Estimated by a model fitted to DFT

{"formula": "CrB (010)/ScTe (10-11) interface", "xc": "surrogate r2SCAN+rVV10", "work of separation [J/m²]": 3.26}